{"formula": "Ho₈Cr₂Si₃Os₆Pt", "sg": "P1", "xc": "ML-r2SCAN", "G [GPa]": 58}
{"formula": "HoPd₂N₈", "sg": "P2₁/c", "xc": "ML-HSE06", "remark": "4f levels left out", "estimated E_gap [eV]": 0.11}